Surrogate-model predictions (not simulated directly)

- CdCl7CrIn2Te (Pm, #6): ML-r2SCAN+rVV10 mh* along c 1.8 mₑ
- CuBaPtO4 (Imma): ML-r2SCAN+U mh* along c 3 mₑ
- O24P6SbV3 (R3, #146): ML-DFT (r2SCAN) mh* along c 17 mₑ
- K2TlCoO4 (I-42m): ML-r2SCAN+U mh* along c 6 mₑ